These calculated values have been blurred a little, so none is exact

crystal, space group, case, theory, remark, transition level above valence band (+2/0) [eV]
monoclinic HfO2, P21/c, La on Hf's site next to Mg on Hf's site, approximate HSE06, the host may rearrange around La_Hf–Mg_Hf(+2); the host may rearrange around La_Hf–Mg_Hf(0), 0.08